A fitted model's guesses for materials that may not exist.

We ran ML-r2SCAN on the (110) facet of Ta₃Zn₂P (space group P4₁32) and found that its tensile surface stress averaged over directions is 1.8 N/m.
When MnPd₃Cu₂ (space group P3̄m1) is calculated with ML-r2SCAN, the density is 10 g/cm³.
We ran ML-HSE06+SOC on the AlAs₁₋ₓSbₓ (x = 0.625)/In₀.₂₅Al₀.₆₂₅Ga₀.₁₂₅As interface, (001) orientation, at the in-plane lattice constant of In₀.₃₇₅Ga₀.₆₂₅As and found that its predicted first layer's gap is 1.3 eV.
We ran ML-r2SCAN+rVV10 on PAsTeSe₂ (space group R3m) and found that its predicted gap slope with log volume is 3.2 eV.